Neural-network predictions for materials that may not exist (not simulated directly).

[ML-r2SCAN] rhombohedral YMg4Pd15 (space group R3m, #160): bulk resistivity at room temperature = 25.9 micro-ohm cm
[ML-PBEsol] SrRhO3 (space group Cmcm): bulk resistivity at room temperature = 105 micro-ohm cm
[ML-r2SCAN] orthorhombic Cu3ReC4 (space group Immm, #71): bulk resistivity at room temperature = 21.3 micro-ohm cm
[ML-r2SCAN] monoclinic Zr2Ta2C3 (space group C2/m, #12): bulk resistivity at room temperature = 20.2 micro-ohm cm
[ML-r2SCAN] trigonal Ho6AlP3Pd12 (space group P-3m1, #164): bulk resistivity at room temperature = 55 micro-ohm cm
[ML-PBEsol+SOC] tetragonal Sn3PdRh4 (space group P4/mmm, #123): bulk resistivity at room temperature = 20.6 micro-ohm cm
[ML-r2SCAN] tetragonal YHo3Th6Zr2 (space group I4/mmm, #139): bulk resistivity at room temperature = 58 micro-ohm cm
[ML-r2SCAN] tetragonal SrGe2In2 (space group I4/mmm, #139): bulk resistivity at room temperature = 41.7 micro-ohm cm
[ML-r2SCAN] tetragonal HfAl2Cr4GaMo6 (space group I-42m, #121): bulk resistivity at room temperature = 73 micro-ohm cm
[ML-PBEsol+SOC] rhombohedral Ti4Ni3Ga (space group R-3m, #166): bulk resistivity at room temperature = 137 micro-ohm cm
[ML-PBEsol] Al3Si (space group Fm-3m): bulk resistivity at room temperature = 5.1 micro-ohm cm
[ML-PBEsol] monoclinic Ca3Ti4N7 (space group C2/m, #12): bulk resistivity at room temperature = 91 micro-ohm cm